# Learned estimates of DFT results for known or invented materials

[ML-r2SCAN meta-GGA] I₆O₁₈Rb₂Sn in R-3, #148: highest LO frequency of the IR-active modes = 828 cm-1
[ML-r2SCAN meta-GGA] As₂BaO₇Sr in P-1, #2: highest LO frequency of the IR-active modes = 924 cm-1
[ML-r²SCAN and r²SCAN+rVV10] Cs2SnAs2S6 in Fmmm: highest LO frequency of the IR-active modes = 404 cm-1
[ML-r2SCAN meta-GGA] ordered Cs₀.₅Rb₀.₅GaO₂ in Pbca, #61: highest LO frequency of the IR-active modes = 772 cm-1
[ML-r2SCAN meta-GGA] scheelite-type GeHfO₄: highest LO frequency of the IR-active modes = 829 cm-1
[ML-r2SCAN meta-GGA] AcNaO₂ in I4₁md, #109: highest LO frequency of the IR-active modes = 511 cm-1
[ML-r2SCAN meta-GGA] HfInAg3Bi2O8 in P4/mmm: highest LO frequency of the IR-active modes = 656 cm-1
[ML-r²SCAN+rVV10 and r²SCAN] Al₂Cd₂S₄Se in P-3m1, #164: highest LO frequency of the IR-active modes = 548 cm-1
[ML-r²SCAN+rVV10 and r²SCAN] CaMgTe₂ in Pm, #6: highest LO frequency of the IR-active modes = 283 cm-1
[ML-r²SCAN+rVV10 and r²SCAN] CsHoCdTe3 in Cmcm: highest LO frequency of the IR-active modes = 171 cm-1
[ML-PBEsol+U] Mg₂O₄Pd in Cmmm, #65: highest LO frequency of the IR-active modes = 675 cm-1
[ML-r2SCAN meta-GGA] CoLa₈Ni₃O₁₆ in C2/m, #12: highest LO frequency of the IR-active modes = 673 cm-1
[ML-r²SCAN+U and HSE06] CrFeGeO₆Sr in C2/c, #15: highest LO frequency of the IR-active modes = 804 cm-1
[ML-r²SCAN+rVV10 and r²SCAN] AgInSe₄Zn₂ in I-42m, #121: highest LO frequency of the IR-active modes = 237 cm-1
[ML-r²SCAN and HSE06] Be₇MgN₈Ni₄ in R3m, #160: highest LO frequency of the IR-active modes = 975 cm-1
[ML-r2SCAN meta-GGA] GaLa₃O₆ in Pmma, #51: highest LO frequency of the IR-active modes = 676 cm-1
[ML-r²SCAN+U and HSE06] La₄LiO₈Rh in Cmmm, #65: highest LO frequency of the IR-active modes = 698 cm-1
[ML-r²SCAN+U and HSE06] O₂₁Sr₉Zr₇ in R-3c, #167: highest LO frequency of the IR-active modes = 733 cm-1
[ML-r2SCAN meta-GGA] GaNdO₄Sr in P2₁/c, #14: highest LO frequency of the IR-active modes = 726 cm-1
[ML-r2SCAN meta-GGA] Ba₂CdO₆U in R-3, #148: highest LO frequency of the IR-active modes = 686 cm-1
[ML-r²SCAN and r²SCAN+rVV10] As₃Se₆Y in P2₁/m, #11: highest LO frequency of the IR-active modes = 262 cm-1
[ML-r²SCAN+rVV10 and r²SCAN] C₂CdCl₂Pb₂ in C2/m, #12: highest LO frequency of the IR-active modes = 1361 cm-1
[ML-r2SCAN meta-GGA] F₆GaNaZn in P-31c, #163: highest LO frequency of the IR-active modes = 553 cm-1
[ML-r²SCAN and r²SCAN+rVV10] Ca₂S₄Si in Pnma, #62: highest LO frequency of the IR-active modes = 576 cm-1